These calculated values have been blurred a little, so none is exact

| Compound | Symmetry | System | Method | Remark | Result |
|---|---|---|---|---|---|
| 2H-MoS2 | P63/mmc | Cl on the S site paired with F replacing a S atom | approximate HSE06 | - | transition level above valence band (+1/0) 0.27 eV |
| diamond cubic Si | Fd-3m | complex of an Au_Si substitution and an extra, interstitial Fe atom | approximate HSE06 | at or just beyond a band edge in HSE06 | transition level above valence band (-1/-2) 1.14 eV |
| C | Fd-3m | Be_C substitutional defect as a nearest neighbour of the Ge_C substitutional defect | approximate HSE06 | - | -1/-2 ionization level above the VBM 4.16 eV |
| c-In2O3 | - | N occupying one O site adjacent to Al on the In sublattice | approximate HSE06 | the host may rearrange around Al_In–N_O(+4); the host may rearrange around Al_In–N_O(+3) | +4/+3 level, VBM-referenced 0.93 eV |
| zinc-blende GaAs | - | complex of As replacing a Ga atom and O at an As site | approximate HSE06 | - | ε(+1/-1) − E_V 1.82 eV |
| α-Ge | - | Sn-on-Ge substitution paired with one N atom in place of a host Ge atom at nearest-neighbour distance | approximate HSE06 | - | transition level above valence band (0/-1) 0.34 eV |
| wurtzite BeO | P63mc | Li on Be's site next to interstitial H | approximate HSE06 | - | transition level above valence band (0/-2) 7.24 eV |
| rock-salt MgO | - | N occupying one O site paired with N occupying one O site at nearest-neighbour distance | approximate HSE06 | - | ε(-1/-2) − E_V 3.55 eV |